A fitted model's guesses for materials that may not exist (not first-principles results).

an ML model of the study of a defect (r2SCAN, against HSE06's band edges) predicts that substitutional iron on the gallium site (Fe$_\text{Ga}$) in monoclinic CaGa$_2$O$_4$ (remark: further charges may be stable) has a defect formation energy for a midgap Fermi level, minimized over the allowed atomic chemical potentials of 0.4 eV.

ML-r2SCAN+rVV10 with HSE06 band edges predicts that a vacancy on the manganese sublattice (V$_\text{Mn}$) in MnS$_3$ in P2$_1$/c (at the allowed chemical potentials that minimize its formation energy) (remark: further charges may be stable) has a defect formation energy with E$_F$ halfway between the VBM and CBM of 0.7 eV.

ML-r2SCAN with HSE06 band edges predicts that sulfur on the germanium site (S$_\text{Ge}$) in NaLi$_2$Al$_3$Ge$_3$S$_9$ in P2$_1$/m (at the allowed chemical potentials that minimize its formation energy) (remark: further charges may be stable) has a defect formation energy with E$_F$ halfway between the VBM and CBM of 2.0 eV.

ML-r2SCAN with HSE06 band edges gives a vacancy on the barium sublattice (V$_\text{Ba}$) in Ba$_3$Sn$_2$O$_7$ in Cmmm (at the allowed chemical potentials that minimize its formation energy) (remark: further charges may be stable) a defect formation energy with E$_F$ halfway between the VBM and CBM of 2.4 eV.

ML-r2SCAN with HSE06 band edges gives Mn on In's site in InAlP2 in I-42d (in the growth that favours it most) (remark: further charges may be stable) a defect formation energy with E$_F$ halfway between the VBM and CBM of 0.6 eV.

ML-r2SCAN with HSE06 band edges gives Cr on In's site in BiInO3 in Pna21 (in the growth that favours it most) (remark: further charges may be stable) a defect formation energy with E$_F$ halfway between the VBM and CBM of 0.9 eV.

ML-r2SCAN with HSE06 band edges predicts that substitutional manganese on the bismuth site (Mn$_\text{Bi}$) in Bi$_2$O$_3$ in Pccn (at the allowed chemical potentials that minimize its formation energy) (remark: further charges may be stable) has a defect formation energy with E$_F$ halfway between the VBM and CBM of 1.4 eV.

ML-r2SCAN with HSE06 band edges gives substitutional nickel on the magnesium site (Ni$_\text{Mg}$) in Li$_2$MgBr$_4$ in Cmmm (at the allowed chemical potentials that minimize its formation energy) (remark: further charges may be stable) a defect formation energy with E$_F$ halfway between the VBM and CBM of 0.4 eV.